Formula, Symmetry, Functional, Remark, Result
C17H20O2, No. 2, ML-r2SCAN, -, CBM effective mass 8 m_0
NiP on diamond(110), -, ML-r2SCAN, -, energy per unit interface area 4.0 J/m²
tetragonal PtS(101)/orthorhombic InGaN2(110) [wurtzite (10-10)], -, ML-r2SCAN+rVV10 with HSE06 band edges, -, barrier height for holes going from PtS to InGaN2 0.8 eV
Rb2Au3Sb4, No. 69, ML-r2SCAN, -, predicted band gap Eg 0.0 eV
amorphous SiNbYAlOx (Si:Nb:Y:Al = 59:19:15:7), -, ML-r2SCAN with HSE06's shift, a learned potential made the glass; this method failed a lab check, predicted Tauc band gap 4.8 eV
V4Rh3Pt, No. 51, ML-r2SCAN, -, predicted band gap Eg 0.0 eV
V3Hg4As6P7, C2/m, ML-r2SCAN, -, shear modulus μ 23 GPa
SiGe/a-Sc0.8Sr0.2O1.4 interface, -, ML-r2SCAN with hybrid band edges, a learned potential made the glass; this method failed a lab check, electron injection barrier 2.1 eV